crystal	space group	method	largest on-site spin moment (sphere-integrated) [Bohr magnetons]
VMoAl₃Si	C2	ML-r2SCAN	0.91
Rb₈ZrRuO₁₀	I422	ML-r2SCAN	0.92